- Mo3Ge/β-Ga2O3 (001) interface: ML-r²SCAN with HSE06 band edges (remark: this method failed a lab check) Schottky barrier Φ_n 0.50 eV
- orthorhombic Sr2NpO2N2 in Imm2: ML-r²SCAN effective mass of electrons 2.8 m₀
- monoclinic Zr6C2NS3 in C2/m, (20-1) facet: ML-r²SCAN+rVV10 surface energy per unit area 1.64 J m⁻²
- TaSn2/GaN (10-10) interface: ML-r²SCAN energy per unit interface area 1.35 J m⁻²
- rhombohedral BaSeF6 in R-3m: ML-r²SCAN+rVV10 valence-band hole effective mass 2.54 m₀
- Cd0.875Mg0.125Se/In0.1875Ga0.8125Sb on InAs(110): ML-HSE06 + SOC (remark: this method failed a lab check) valence-band edge of Cd0.875Mg0.125Se above that of In0.1875Ga0.8125Sb -1.70 eV
- In0.3125Al0.6875P/Al0.875Ga0.125As0.8125Sb0.1875 on ZnS(001): ML-HSE06 + SOC (remark: this method failed a lab check) conduction-band edge of Al0.875Ga0.125As0.8125Sb0.1875 above that of In0.3125Al0.6875P -0.06 eV
- monoclinic Cs2AgTaS4 in C2: ML-r²SCAN G-modulus 6.1 GPa